Task: estimate the ML-DFT (r2SCAN) result for BaCaV2O7 (Pnma, orthorhombic) (T = 300 K).
Answer: volumetric heat capacity at constant volume 2.06 MJ/(m³ K)

Task: estimate the ML-hybrid DFT (HSE06) result for Cd2CaSnF8 (Cmmm, orthorhombic).
Answer: predicted band gap with SOC 4.03 eV

Q: What does ML-DFT (r2SCAN) give for MnAu4 (R-3c, rhombohedral)?
A: The smallest eigenvalue of the unscreened plasma frequency tensor is 6.18 eV.

Q: What does ML-DFT (r2SCAN) give for SrCa2P2O8 (R-3, rhombohedral)?
A: The vibrational part of the static dielectric constant is 11.7.

Q: What does ML-r2SCAN+U give for the (120) surface of KVO(PO4) (Pna21)?
A: The tensile surface stress τ averaged over in-plane directions is 0.31 N/m.

Q: What does ML-DFT (r2SCAN) give for Hf2Rh3Al (P-3m1, trigonal)?
A: The Im ε_inter at ħω = 0.5 eV is 65.

Q: What does ML-r2SCAN+rVV10 shifted to the HSE06 gap give for MgSnO2(OH)2 (Pm, monoclinic)?
A: The long-wavelength index of refraction is 1.74.

Task: estimate the ML-DFT (r2SCAN) result for ScSnP2Ge2 (P4mm, tetragonal).
Answer: mean imaginary part of the interband dielectric function from 800 to 2500 nm 23.3

Task: estimate the ML-DFT (r2SCAN) result for CaCu6Au6 (Immm, orthorhombic).
Answer: Im ε_inter at ħω = 3 eV 9.3

Q: What does ML-DFT (r2SCAN) give for HfSn3O8 (Immm) (at 300 K)?
A: The median phonon MFP for thermal transport is 80 nm.

Task: estimate the ML-r2SCAN+rVV10 result for YVO3 (Pnma, orthorhombic).
Answer: Young's modulus 239 GPa

Q: What does ML-DFT (r2SCAN) give for Ba2Sr8Ir (C2/m, monoclinic)?
A: The unscreened plasma energy of the conduction electrons is 1.81 eV.

Task: estimate the ML-DFT (r2SCAN) result for Sc4Ti3Co2Rh5 (Pm-3m, cubic).
Answer: highest magnetic moment on any atom 1.43 μ_B

Task: estimate the ML-r2SCAN+rVV10 shifted to the HSE06 gap result for C7H17Br3POTa (P-1, triclinic).
Answer: Abbe number 18.6

Q: What does ML-DFT (r2SCAN) give for La3TaO7 (C2221)?
A: The Frohlich constant for electrons is 3.52.

Q: What does ML-DFT (r2SCAN) give for yttrium selenite (P-1, triclinic)?
A: The vibrational Helmholtz energy A_vib at 600 K is -64 meV per atom.